Formula  Space group  System  Theory  Remark  Result
Sr-Au-Bi compound Sr5Au2Bi  I4/mcm  (001) face  ML-DFT-r2SCAN  -  surface formation energy 0.46 J/m²
Ir2Si/AlP(110) interface  -  -  ML-r²SCAN with HSE06 band edges  this method failed a lab check  n-type Schottky barrier 0.77 eV
Al3Be in contact with amorphous SiO2  -  -  ML-DFT-r2SCAN  a learned potential made the glass; this method failed a lab check  effective work function (EWF) 3.84 eV
magnesium cadmium sulfide MgCd7S8  F-43m  Cd–Mg antisite pair, charge: 0  ML-r²SCAN+rVV10  -  ΔE for site exchange of a nearby atom pair -0.07 eV